AgIn$_2$PSe$_2$ (I$\bar{4}$m2, tetragonal), N atom occupying a Se lattice site
functional: ML-HSE06
remark: further charges may be stable
E(0/−1) - E$_{VBM}$: 0.44 eV

C23H14O3 (P-1), Cl on O's site
functional: ML-r²SCAN with HSE06 band edges
remark: further charges may be stable
E(0/−1) - E$_{VBM}$: 3.35 eV

SiC (F$\bar{4}$3m, cubic), As atom occupying a Si lattice site
functional: ML-r²SCAN with HSE06 band edges
remark: further charges may be stable
E(0/−1) - E$_{VBM}$: 2.61 eV

KTcO4 (I41/a), W on Tc's site
functional: ML-HSE06
remark: further charges may be stable
E(0/−1) - E$_{VBM}$: 2.33 eV

ordered InAs$_{0.5}$P$_{0.5}$ (R3m, rhombohedral), Mg atom occupying an In lattice site
functional: ML-r²SCAN+rVV10 with HSE06 band edges
remark: further charges may be stable
E(0/−1) - E$_{VBM}$: 0.03 eV

ZnSnN$_2$ (I$\bar{4}$2d, tetragonal), Mn atom occupying a Sn lattice site
functional: ML-HSE06
remark: further charges may be stable
E(0/−1) - E$_{VBM}$: 0.97 eV

HgP$_4$ (P2$_1$/c, monoclinic), P-site vacancy
functional: ML-DD-RSH-CAM
remark: further charges may be stable
E(0/−1) - E$_{VBM}$: 0.20 eV

Ag4HgGe2S7 (Cc), N on S's site
functional: ML-r²SCAN with HSE06 band edges
remark: further charges may be stable
E(0/−1) - E$_{VBM}$: 0.28 eV

InAlSb2 (I-42d), Mg on In's site
functional: ML-HSE06
remark: further charges may be stable
E(0/−1) - E$_{VBM}$: 0.02 eV

AgMg$_2$InSe$_4$ (Cm, monoclinic), N atom occupying a Se lattice site
functional: ML-r²SCAN+rVV10 with HSE06 band edges
remark: further charges may be stable
E(0/−1) - E$_{VBM}$: 0.17 eV

Sr3P4 (Fdd2), C on P's site
functional: ML-HSE06
remark: further charges may be stable
E(0/−1) - E$_{VBM}$: 1.24 eV

Ge3Ir2S3 (R-3), P on S's site
functional: ML-HSE06
remark: further charges may be stable
E(0/−1) - E$_{VBM}$: 0.00 eV

Ga$_4$GeO$_7$ (Pmn2$_1$, orthorhombic), Ga antisite on the Ge site
functional: ML-HSE06
remark: further charges may be stable
E(0/−1) - E$_{VBM}$: 2.64 eV

HfSnS$_3$ (Pnma, orthorhombic), La atom occupying a Hf lattice site
functional: ML-HSE06
remark: further charges may be stable
E(0/−1) - E$_{VBM}$: 0.03 eV

ScVO2(SO3)2 (P21/c), V on Sc's site
functional: ML-HSE06
remark: further charges may be stable
E(0/−1) - E$_{VBM}$: 2.42 eV

ZrO$_2$ (P2$_1$/c, monoclinic), Al atom occupying a Zr lattice site
functional: ML-r2SCAN
remark: further charges may be stable
E(0/−1) - E$_{VBM}$: 0.98 eV

BeCd$_3$Te$_4$ (P$\bar{4}$3m, cubic), Li atom occupying a Be lattice site
functional: ML-r²SCAN+rVV10 with HSE06 band edges
remark: further charges may be stable
E(0/−1) - E$_{VBM}$: 0.10 eV

W$_2$MoSe$_6$ (P$\bar{6}$m2, hexagonal), F atom occupying a Se lattice site
functional: ML-r²SCAN+rVV10 with HSE06 band edges
remark: further charges may be stable
E(0/−1) - E$_{VBM}$: 1.46 eV

YPSe$_3$S (P$\bar{1}$, triclinic), As atom occupying a Se lattice site
functional: ML-HSE06
remark: further charges may be stable
E(0/−1) - E$_{VBM}$: 1.29 eV

Sr$_2$CaPdO$_5$ (Cmc2$_1$, orthorhombic), Se atom occupying an O lattice site
functional: ML-HSE06
remark: further charges may be stable
E(0/−1) - E$_{VBM}$: 1.80 eV

SiSeS (C2/m), N on Se's site
functional: ML-HSE06
remark: further charges may be stable
E(0/−1) - E$_{VBM}$: 1.05 eV

MgBe$_3$Se$_4$ (P$\bar{4}$3m, cubic), Se-site vacancy
functional: ML-r²SCAN with HSE06 band edges
remark: further charges may be stable
E(0/−1) - E$_{VBM}$: 3.21 eV

kieserite (MgSO$_4$·H$_2$O), Sn atom occupying an O lattice site
functional: ML-r²SCAN with HSE06 band edges
remark: further charges may be stable
E(0/−1) - E$_{VBM}$: 4.57 eV

Sr2B2O5 (P-1), Li on Sr's site
functional: ML-HSE06
remark: further charges may be stable
E(0/−1) - E$_{VBM}$: 0.85 eV

MgCdSn$_2$As$_4$ (I$\bar{4}$, tetragonal), Li atom occupying a Mg lattice site
functional: ML-r²SCAN+rVV10 with HSE06 band edges
remark: further charges may be stable
E(0/−1) - E$_{VBM}$: 0.01 eV

TiO$_2$ (I4$_1$/amd, tetragonal), Al atom occupying a Ti lattice site
functional: ML-r2SCAN
remark: further charges may be stable
E(0/−1) - E$_{VBM}$: 0.70 eV

Cu$_2$MgSiTeSe$_3$ (Cm, monoclinic), Fe atom occupying a Mg lattice site
functional: ML-HSE06
remark: further charges may be stable
E(0/−1) - E$_{VBM}$: 1.55 eV

InAl2As3 (Cc), Mg on Al's site
functional: ML-r²SCAN+rVV10 with HSE06 band edges
remark: further charges may be stable
E(0/−1) - E$_{VBM}$: 0.03 eV

Ca7PbMo8O32 (I-4), Ca on Pb's site
functional: ML-HSE06
remark: further charges may be stable
E(0/−1) - E$_{VBM}$: 3.92 eV

CaZnTi$_2$O$_6$ (C2/c, monoclinic), Zn antisite on the Ca site
functional: ML-r²SCAN with HSE06 band edges
remark: further charges may be stable
E(0/−1) - E$_{VBM}$: 4.67 eV

ZrI2 (P21/m), Se on I's site
functional: ML-r²SCAN+rVV10 with HSE06 band edges
remark: further charges may be stable
E(0/−1) - E$_{VBM}$: 0.50 eV